Properties predicted by machine learning for materials that may not exist (not first-principles results):

ML-r²SCAN with HSE06 band edges run on ordered Ba0.5Sr0.5Hg2O3 (Cm), substitutional lanthanum on the strontium site (LaSr) (remark: further charges may be stable) finished: (+/0) thermodynamic transition level above the valence band edge = 2.70 eV